Properties predicted by machine learning (not calculations)

Within ML-r2SCAN meta-GGA, Sc8RhAg2 [Immm] is found to have an interband ε2 (3 eV) of 11.1.

Within ML-r2SCAN meta-GGA, LuScO2 [R-3m] is found to have an interband ε2 (3 eV) of 2.82.